Learned estimates of DFT results for possibly hypothetical materials.

With ML-r2SCAN, we obtain for the barium cobalt gold silicide BaCoAuSi2 (space group I-4m2) a formation energy from the elements of -0.4 eV/atom. With ML-r²SCAN+rVV10 with HSE06 band edges, we obtain for Bi2Al4O9(010) (Pbam) on a ZrMo2O8(001) (C2/c) substrate a ΔEv (Bi2Al4O9 relative to ZrMo2O8) of 1.5 eV. With ML-r2SCAN, we obtain for intermetallic V2RhPt3 (space group Pmm2) a formation energy from the elements of -0.6 eV/atom. Calculations on intermetallic Nb5V (space group Cmmm) with ML-r2SCAN yield a G of 34 GPa. Calculations on dilute-limit Se incorporation in Bi (space group R-3m) with ML-r²SCAN+rVV10 yield a heat of solution ΔH_sol from the pure element of -0.1 eV. With ML-r²SCAN+rVV10, we obtain for vacancy-ordered double perovskite Cs2TiBr6 a hole eff. mass of 1.7 m0. Calculations on PdRhIn5 (space group P4/mmm) with ML-r2SCAN yield a plasma energy ħω_p of 6.1 eV. Calculations on the Rh_Si–Si_Rh double antisite in rhodium silicide RhSi (space group P213) (charge: 0) with ML-r2SCAN yield a total energy change on exchanging the positions of two nearby atoms of 3.3 eV.